Estimates from a network trained on simulations (not first-principles results):

Crystal	Space group	System	Functional	Migration barrier E_m [eV]
orthorhombic Ba2TaMoN5	Cmc21	Mo vacancy (Vac_Mo) diffusion, ion charge: 2, path: the easiest	ML-r2SCAN on a learned potential's paths	2.4
monoclinic CsAsSe3	P21	Se hopping between interstitial positions, path: the easiest	ML-HSE06 on a learned potential's paths	0.4
rhombohedral InAgBi2S2O3	R-3m	Ag hopping between interstitial positions, ion charge: 1, path: the easiest	ML-HSE06 on a learned potential's paths	0.2
triclinic silver aluminum sulfide (AgAlS2)	P-1	Ag hopping between interstitial positions, ion charge: 1, path: the easiest	ML-HSE06 on a learned potential's paths	0.2